Approximate values: calculated results with some random noise added.

If approximate HSE06 is used for the Cl_C-N_C complex in 4H-carborundum, the resulting charge-state transition level (0/+1) under the CBM is about 0.78 eV.
We consider the Be_B-V_N complex in cubic boron nitride, for which the approximate HSE06 charge-state transition level (0/+1) under the CBM is 4.2 eV.
For reference, the approximate HSE06 charge-state transition level (-2/-1) under the CBM for Ba on Hf's site next to W on Hf's site in monoclinic HfO2 (P21/c) is 1.56 eV.
Entry for the Al_B-B_N complex in h-boron nitride (P63/mmc): approximate HSE06 charge-state transition level (-2/-1) under the CBM = 1.1 eV.
